formula  symmetry  method  shear modulus [GPa]
Zn3Ir2Sr2Ge  #8  ML-DFT (r2SCAN)  26.6